These calculated values have been blurred a little, so none is exact.

Going by approximate hybrid DFT (HSE06), the ε(4-/3-) − E_v for aluminum-site germanium neighboring aluminum-site carbon in corundum (alumina) (remark: C_Al–Ge_Al(-3) has rearranged away from the named sites; the host may rearrange around C_Al–Ge_Al(-3); C_Al–Ge_Al(-4) can rearrange into a lower defect; C_Al–Ge_Al(-4) has rearranged away from the named sites; the host may rearrange around C_Al–Ge_Al(-4); C_Al–Ge_Al(-4) may not be converged) should be 6.24 eV.
As for Zn replacing Al or Ga at the interface of Al0.5Ga0.5As grown on GaAs(001) (1.56 x 10^14 cm^-2), the ΔE (substituting for Al in bulk Al0.5Ga0.5As, relative to the main interface site) with approximate DFT (r2SCAN) comes out at about 0.1 eV.
If you need the energy of segregation to the interface from within Si0.5Ge0.5 for P_Ge or P_Si at the Si0.5Ge0.5/Si(001) interface (1.69 x 10^14 cm^-2) (remark: the alloy is an ordered stand-in), approximate DFT (r2SCAN) gives about -0.15 eV.
The energy of segregation to the interface from within InP for Mn replacing Ga or In at the interface of In0.5Ga0.5As grown on InP(001) (1.43 x 10^14 cm^-2), according to approximate DFT (r2SCAN), is about -0.11 eV.
Turning to Sc replacing Ga or In at the interface of In0.25Ga0.75N grown on GaN(0001) (2.85 x 10^14 cm^-2) (remark: a nearly equal site gives another shift), the approximate hybrid DFT (HSE06) band offset shift (In0.25Ga0.75N − GaN) amounts to 0.14 eV.
Our approximate hybrid DFT (HSE06) estimate of the migration barrier in all three dimensions for interstitial arsenic diffusion in zinc telluride (ZnTe) (F-43m, cubic, zinc-blende, 1- charge state) is about 0.63 eV.
System: diffusion of iridium-site tantalum via iridium vacancies in iridium (Ir) (Fm-3m, cubic, fcc); functional: approximate DFT (r2SCAN); E_a for diffusion: about 4.52 eV.
Density functional theory with approximate r2SCAN+rVV10 puts the work of separation W_sep for Fddd RuAl2(111) on P-4m2 HgCdTe2(100) [zincblende (110)] at about 1.80 J/m^2.
Approximate DFT (r2SCAN) predicts the ε(2-/0) − E_v for Al on Hf's site next to Ga on Hf's site in HfZrO4 (Pc, an ordered alloy) (remark: the host may rearrange around Al_Hf–Ga_Hf(0)) to be 0.92 eV.
Evaluating the ΔΦ_Bn for S in a void of the film (site 1, with 3 Ti and 6 Si as neighbours) at a contact of amorphous Ti0.50Si0.50 on Si, wide sample 1 with approximate r2SCAN (VASP, unrelaxed) gives -0.03 eV.
As for Ca on Hf's site next to interstitial Li in monoclinic HfO2 (P21/c) (remark: the host may rearrange around Ca_Hf(0)), the binding energy of the complex (neutral pair from neutral constituents, energy released on pairing) with approximate hybrid DFT (HSE06) comes out at about 4.3 eV.
[approximate DFT (r2SCAN)] The barrier to migration along the (0 0 1) plane for interstitial chromium diffusion in lanthanum oxide (La2O3) (P-3m1, trigonal, hexagonal, 3+ charge state, unpaired electrons: 3) (remark: The lowest form's or the saddle's largest moves, in the smaller cell and then in HSE06, add up to over 0.8 Å, so HSE06's value is less sure) is 1.2 eV.
With approximate hybrid DFT (HSE06), the site energy w.r.t. the main interface site (substitutional, bulk-like Si) for In_Ge or In_Si at the Si0.5Ge0.5/Si(001) interface (1.69 x 10^14 cm^-2) (remark: the alloy is an ordered stand-in) is about 0.36 eV.
With approximate hybrid DFT (HSE06), the E_c − ε(2-/1-) for a tin–oxygen divacancy in tetragonal rutile tin dioxide (remark: v_O–v_Sn can rearrange into a lower defect) is about 0.74 eV.
In this work, the binding energy of the complex ((Hf_In–Zn_In)^1+ from Hf_In^1+ + Zn_In^0, energy released on pairing) for Hf on In's site next to Zn on In's site in bixbyite In2O3 (Ia-3) at the approximate DFT (r2SCAN) level is about 0.22 eV.
What does approximate r2SCAN+rVV10 give for the work of separation W_sep of Cmc21 Y3GaO6(110) on Pmc21 InGaN2(110) [wurtzite (10-10)]? about 2.5 J/m^2.
